Surrogate-model predictions (not simulated directly).

When Ba2Pt4Mg3Ga (space group P-4m2) is calculated with ML-DFT (r2SCAN), the plasmonic quality −ε1/ε2 at 633 nm is 0.49.